Calculated results with some random noise added

| crystal | symmetry | case | theory | remark | result |
|---|---|---|---|---|---|
| zinc-blende SiGe | F-43m | complex of substitutional Ga on the Si sublattice and a Ga_Si substitution, an ordered alloy | approximate HSE06 | - | transition level below conduction band (0/-1) 0.47 eV |
| diamond cubic Si | Fd-3m | complex of a B_Si substitution and tellurium in place of one silicon atom | approximate HSE06 | - | energy lowering upon pairing, B_Si(-1) + Te_Si(+1) → B_Si–Te_Si(0) 1.01 eV |
| zinc-blende ZnSe | - | In on Zn's site next to a vacancy of Se | approximate HSE06 | - | binding energy (positive if they attract) (In_Zn(+1) + v_Se(+2) → In_Zn–v_Se(+3)) -1.1 eV |
| C-type Sc2O3 | - | Al on Sc's site next to a vacancy of O | approximate HSE06 | - | energy lowering upon pairing, Al_Sc(0) + v_O(0) → Al_Sc–v_O(0) 0.47 eV |
| rutile GeO2 | P42/mnm | nearest-neighbour pair of As occupying one Ge site and the As_Ge substitutional defect | approximate HSE06 | - | neutral complex dissociation energy 0.73 eV |
| alpha-quartz SiO2 | P3221 | magnesium replacing a silicon atom paired with nitrogen at an oxygen site | approximate HSE06 | Mg_Si–N_O(-3) may not be converged; Mg_Si–N_O can rearrange into a lower defect | binding energy for Mg_Si(-2) + N_O(-1) → Mg_Si–N_O(-3) -2.21 eV |
| diamond | - | beryllium in place of one carbon atom next to magnesium on the carbon site | approximate HSE06 | - | +1/0 charge-state transition energy above the VBM 0.25 eV |
| hexagonal BN | - | Be_B substitution paired with carbon at a nitrogen site | approximate HSE06 | - | binding energy (positive if they attract) (between neutral defects) 0.3 eV |